{"formula": "I4/m Ta4N5(100) on F-43m ZnS(110)", "xc": "ML-r2SCAN+rVV10 with HSE06 band edges", "remark": "this method failed a lab check", "electron barrier [eV]": 1.21}
{"formula": "ScPtSb(110) with an iridium oxide (110) overlayer", "xc": "ML-r2SCAN+rVV10 with HSE06 band edges", "remark": "this method failed a lab check", "electron barrier [eV]": 0.95}
{"formula": "silver thiophosphate (010) with a dimolybdenum carbide (010) overlayer", "xc": "ML-r2SCAN+rVV10 with HSE06 band edges", "remark": "this method failed a lab check", "electron barrier [eV]": 1.38}
{"formula": "Cmcm FeAl6(001) on F-43m SiGe(110)", "xc": "ML-r2SCAN+rVV10 with HSE06 band edges", "remark": "this method failed a lab check", "electron barrier [eV]": 0.77}